Estimates, from a fitted model

# ML-estimated elastic constant C44 [GPa]; ML-estimated formation enthalpy [eV/atom]; ML-estimated coefficient of thermal conductivity [W/mK]; ML-estimated Young's modulus E [GPa]
cubic KCsF2 (space group Fm-3m) | 9.3 -2.9 1.27 35
LiNi0.25Cu0.2475Na0.0025Mn1.5O4 | 66 -1.9 3.42 150
V0.04Nb0.96 | 22.7 -0.02 37.1 90
KCl0.34Br0.66 | 5.8 -2.1 2.93 21
TaC2 | 182 -0.33 51 527
Sb2.23As1.77 | 39.4 -0.04 10.1 69
Ca2PbSe4 | 20.3 -1.3 0.89 51
Au2Se3 | 13.2 0.00 1.28 36
MnBi2O4 | 28.3 -1.5 1.99 67
Al11Sn10 | 26.0 0.01 16.4 74
Ir0.96Rh0.04Sb3Pt0.004 | 60 -0.45 12.2 160
Ti(WO4)2 | 28.7 -2.5 3.70 90
SmSnCo4 | 53 -0.26 10.0 120
Ba2Pt3O8 | 35.2 -1.5 5.7 100
MnCu2Si | 93 -0.13 26.9 130
Rb3TlI6 | 4.35 -1.2 0.336 12